# Approximate values from a learned model (not first-principles results)

Q: What does ML-r2SCAN+rVV10 give for Fe(110)/RuB2(110) (ruthenium diboride type)?
A: The film–substrate separation is 1.7 Å.